These calculated values have been blurred a little, so none is exact

hafnon, HfSiO4, F_O-V_Si pair
functional: approximate HSE06
remark: the host may rearrange around F_O–v_Si(+2); a lower state of F_O–v_Si(+2) may be missing; F_O–v_Si(+1) can rearrange into a lower defect; the host may rearrange around F_O–v_Si(+1); F_O–v_Si can rearrange into a lower defect
thermodynamic charge transition level (+2/+1) from the valence band: 1.49 eV

α-quartz SiO2, complex of hafnium at a silicon site and interstitial oxygen
functional: approximate HSE06
remark: Hf_Si–O_i(+1) is lower with its parts further apart
E(+2/+1) − E_VBM: 0.83 eV

rock-salt MgO, Ti-on-Mg substitution paired with a single O vacancy at nearest-neighbour distance
functional: approximate HSE06
remark: Ti_Mg–v_O(+4) may not be converged
ε(+4/+3) above the valence band maximum: 1.57 eV

4H-SiC in P63mc, B on C's site next to B on C's site
functional: approximate HSE06
location of ε(+1/0) above the valence band edge: -0.35 eV